Estimates, from a fitted model

Columns: ML-estimated dielectric constant; ML-estimated band-gap energy [eV]; ML-estimated bulk modulus [gigapascals]; ML-estimated Debye temperature [K]
BaHfI4O13, 11.8, 4.22, 35.9, 232
Ba2InTa0.05Nb0.95La0.036O6.054, 30.1, 3.65, 149, 448
BePbO3, 15.9, 2.28, 158, 424
TmTiTaO6 [Pnma, #62], 29.2, 3.53, 158, 465
K3AlBr6, 6.1, 5.16, 13.7, 149
Li3HoS3O12, 6.7, 7.46, 48.0, 410
Zr3Sn2(PbO3)5, 213, 3.28, 116, 335
NaSr3.96Ba0.04B3O9 [Ama2, #40], 10.6, 5.54, 75, 408
HoZnO3, 15.6, 4.05, 161, 409
Sr3SiCl2O4, 8.9, 5.84, 65, 347
Na2B10Li6O19, 7.1, 6.03, 48.5, 564
Cs2Be2Zn2Si3O11 [Imma, #74], 6.8, 6.29, 71, 426
Nd2MgSnO6, 17.7, 4.78, 154, 468
H6Ge7O4N4 [P-1, #2], 8.3, 3.21, 26.0, 307
DyAsO3, 13.8, 3.84, 103, 347
Sr3Mo2O11S [P-1, #2], 9.2, 3.82, 63, 339
AlCrS3, 10.9, 1.57, 53, 360
Bi3AsSe3, 144, 0.43, 41.7, 163
Ge0.25Zr0.175Si0.075Hf0.25Sn0.25O2, 17.0, 4.96, 207, 503
Al0.99B0.01N, 9.0, 6.13, 214, 965
Na2Mg2ScF9, 6.4, 9.08, 64, 482
CBr [P21/c, #14], 4.07, 3.56, 12.0, 168
Pr2CoScO6, 21.0, 2.11, 175, 485
MnPdS2, 15.3, 1.28, 72, 257
BiNbCu0.007V0.0018Sm0.0042O4.022, 51, 3.07, 94, 329
EuSiTaO6, 19.6, 3.60, 141, 437
Eu3YZr3HSe10, 27.7, 1.03, 61, 233
V4SnSe8, 16.3, 0.18, 68, 254
Ga3O14SbSi2Sr3, 12.3, 5.11, 108, 448
Li2YbSc2F11, 8.2, 5.26, 71, 424
Sr3NdNb3O12 [R-3, #148], 33.3, 4.18, 125, 428
SrBiClO4, 15.3, 3.24, 46.6, 235